Surrogate-model predictions

Compound; Method; Remark; W_sep [J/m^2]
Fm-3m LaMg3(110) on Fd-3m La2Hf2O7(110); surrogate r²SCAN+rVV10; this method failed a lab check: work of separation; 0.93
tetragonal PbClF(001) covered by orthorhombic LaYO₃(100); surrogate r²SCAN+rVV10; -; 0.65
tetragonal Th₂N₂Te(103) covered by rhombohedral KNO₃(112̄0); surrogate r²SCAN+rVV10; -; 0.76
film of Ti(0001) on Ta₂O₅(111) (B-type pentoxide structure); surrogate r²SCAN+rVV10; this method failed a lab check: a work of adhesion's change between two substrates; 3.2
film of TiN(001) on NiSi(210) (MnP structure); surrogate r²SCAN+rVV10; this method has passed no lab check, and failed one on pairs that react; 1.86
P4/mmm MnPd(110) on Cmce LaOS(110); surrogate r²SCAN+rVV10; this method failed a lab check: work of separation; 1.32
P6/mmm MgB2(10-11) on P63/mmc MoTe2(0001); surrogate r²SCAN+rVV10; this method failed a lab check: work of separation; 0.51
Pnma CsPbBr3(010) on Pa-3 PtP2(100); surrogate r²SCAN+rVV10; -; 0.6
film of Fe(110) on Ta₂O₅(100) (B-type pentoxide structure); surrogate r²SCAN+rVV10; this method failed a lab check: a work of adhesion's change between two substrates; 1.62
orthorhombic InSbS₃(001) covered by orthorhombic SiS₂(100); surrogate r²SCAN+rVV10; -; 0.15
tetragonal Bi₂O₂Te(101) covered by tetragonal BaS₃(101); surrogate r²SCAN+rVV10; -; 0.51
rhombohedral RbSmS₂(0001) covered by W(111) (Pm3̄n); surrogate r²SCAN+rVV10; this method failed a lab check: work of separation; 0.49
hexagonal Pd₂Si(101̄0) covered by tetragonal TiSb₂(101); surrogate r²SCAN+rVV10; -; 2.22
cubic V(100) covered by hexagonal Cd(0001); surrogate r²SCAN+rVV10; -; 2.39
tetragonal SrMoO₄(101) covered by hexagonal Re(101̄1); surrogate r²SCAN+rVV10; this method failed a lab check: work of separation; 0.88
K(110) on HfN(001) (rock salt structure); surrogate r²SCAN+rVV10; this method has passed no lab check, and failed one on pairs that react; 0.57
P63mc BeO(11-20) on F-43m ZnTe(110); surrogate r²SCAN+rVV10; -; 0.22
film of CuPd(110) on Li₂SiO₃(100) (lithium metasilicate structure); surrogate r²SCAN+rVV10; this method failed a lab check: a work of adhesion's change between two substrates; 0.66
tetragonal Sr₄As₂O(001) covered by cubic Mo₃Al₂C(100); surrogate r²SCAN+rVV10; this method failed a lab check: work of separation; 1.85
P63/mmc Nb2AlC(0001) on F-43m GaAs(111)A; surrogate r²SCAN+rVV10; this method failed a lab check: work of separation; 2.89
cubic SrF₂(110) covered by cubic Li₂AgSb(110); surrogate r²SCAN+rVV10; -; 0.67
P21212 Pd7Se4(110) on Pnma CoB(001); surrogate r²SCAN+rVV10; -; 3.15
Aem2 Ta3S2(010) on Cmcm NiB(010); surrogate r²SCAN+rVV10; -; 0.74
cubic AgCl(100) covered by hexagonal Ru(0001); surrogate r²SCAN+rVV10; this method failed a lab check: work of separation; 1.38